Output of a DFT surrogate for known or invented materials (not simulated directly)

Within ML-r²SCAN, neutral V_Pa in PdPa2Y2O10 (space group No. 12) (in the protactinium-rich limit) is found to have a defect formation energy of 15.2 eV. Within ML-r²SCAN, a neutral Al vacancy in Ba4AlTaO8 (space group Cmmm) (Al-rich) is found to have a defect formation energy of 11.2 eV. Within ML-r²SCAN, neutral V_Fe in PtFe5 (space group No. 123) (in the iron-rich limit) is found to have a defect formation energy of 1.5 eV. Neutral V_Ca in Bi8Y7Ca (space group No. 225) (in the calcium-rich limit) was studied in ML-r²SCAN, where its defect formation energy equals 3.8 eV. Within ML-r²SCAN, neutral V_Ag in Nb4Ag2SrO12 (space group No. 125) (in the silver-rich limit) is found to have a defect formation energy of 0.8 eV. Within ML-r2SCAN+rVV10, neutral V_Ga in Ga6Se7 (space group No. 11) (in the gallium-rich limit) is found to have a defect formation energy of 0.1 eV. Neutral V_Ca in La2Ca2N3 (space group No. 12) (in the calcium-rich limit) was studied in ML-r²SCAN, where its defect formation energy equals 2.3 eV. A neutral Be vacancy in Zr2Ti3Be6SnO18 (space group P4mm) (Be-rich) was studied in ML-r²SCAN, where its defect formation energy equals 8.2 eV.